Neural-network predictions (not first-principles results):

crystalline VTi on amorphous HfSiO4 with 7 O/nm² between them
functional: ML-r2SCAN meta-GGA
remark: a learned potential made the glass; this method failed a lab check
effective metal work function: 4.1 eV

interface between SiV and a-HfO2
functional: ML-r2SCAN meta-GGA
remark: a learned potential made the glass; this method failed a lab check
effective metal work function: 4.0 eV

interface between Mn and a-ZrO2
functional: ML-r2SCAN meta-GGA
remark: a learned potential made the glass; this method failed a lab check
effective metal work function: 4.2 eV

interface between Ca3Ta and a-Al2O3
functional: ML-r2SCAN meta-GGA
remark: a learned potential made the glass; this method failed a lab check
effective metal work function: 3.3 eV

interface between crystalline OsW and a-HfO2
functional: ML-r2SCAN meta-GGA
remark: a learned potential made the glass; this method failed a lab check
effective metal work function: 4.3 eV

interface between Be3Ti and a-ZrO2
functional: ML-r2SCAN meta-GGA
remark: a learned potential made the glass; this method failed a lab check
effective metal work function: 3.8 eV

interface between Fe3Mo and a-Al2O3, interfacial oxygen 2 nm⁻²
functional: ML-r2SCAN meta-GGA
remark: a learned potential made the glass; this method failed a lab check
effective metal work function: 4.5 eV

interface between BaCo and a-HfO2
functional: ML-r2SCAN meta-GGA
remark: a learned potential made the glass; this method failed a lab check
effective metal work function: 3.3 eV

Mo3Al on amorphous Al2O3 with 4.5 O/nm² between them
functional: ML-r2SCAN meta-GGA
remark: a learned potential made the glass; this method failed a lab check
effective metal work function: 4.4 eV

interface between crystalline AlMo and a-HfO2
functional: ML-r2SCAN meta-GGA
remark: a learned potential made the glass; this method failed a lab check
effective metal work function: 3.7 eV

interface between CaSr and a-Al2O3
functional: ML-r2SCAN meta-GGA
remark: a learned potential made the glass; this method failed a lab check
effective metal work function: 3.3 eV

interface between PdIr and a-Al2O3
functional: ML-r2SCAN meta-GGA
remark: a learned potential made the glass; this method failed a lab check
effective metal work function: 4.8 eV

interface between Ni3Sc and a-HfO2
functional: ML-r2SCAN meta-GGA
remark: a learned potential made the glass; this method failed a lab check
effective metal work function: 3.9 eV

interface between crystalline Ti3MoC4 and a-HfO2
functional: ML-r2SCAN meta-GGA
remark: a learned potential made the glass; this method failed a lab check
effective metal work function: 4.3 eV

interface between TaNb and a-HfSiO4
functional: ML-r2SCAN meta-GGA
remark: a learned potential made the glass; this method failed a lab check
effective metal work function: 4.1 eV

crystalline Hf3WC4 on amorphous HfO2 with 7 O/nm² between them
functional: ML-r2SCAN meta-GGA
remark: a learned potential made the glass; this method failed a lab check
effective metal work function: 3.8 eV

interface between crystalline MoTaN2 and a-Al2O3
functional: ML-r2SCAN meta-GGA
remark: a learned potential made the glass; this method failed a lab check
effective metal work function: 4.9 eV

interface between crystalline MoTi and a-ZrO2, interfacial oxygen 2 nm⁻²
functional: ML-r2SCAN meta-GGA
remark: a learned potential made the glass; this method failed a lab check
effective metal work function: 3.7 eV

interface between AuBa and a-HfSiO4
functional: ML-r2SCAN meta-GGA
remark: a learned potential made the glass; this method failed a lab check
effective metal work function: 3.6 eV

Pt3Tc on amorphous ZrO2 with 4.5 O/nm² between them
functional: ML-r2SCAN meta-GGA
remark: a learned potential made the glass; this method failed a lab check
effective metal work function: 5.4 eV

interface between crystalline Ta3Au and a-HfO2, interfacial oxygen 2 nm⁻²
functional: ML-r2SCAN meta-GGA
remark: a learned potential made the glass; this method failed a lab check
effective metal work function: 3.9 eV

interface between crystalline Zr3ScC4 and a-HfO2, interfacial oxygen 4.5 nm⁻²
functional: ML-r2SCAN meta-GGA
remark: a learned potential made the glass; this method failed a lab check
effective metal work function: 3.6 eV

interface between GaTa and a-HfSiO4
functional: ML-r2SCAN meta-GGA
remark: a learned potential made the glass; this method failed a lab check
effective metal work function: 4.4 eV

interface between crystalline CuAl and a-ZrO2
functional: ML-r2SCAN meta-GGA
remark: a learned potential made the glass; this method failed a lab check
effective metal work function: 3.7 eV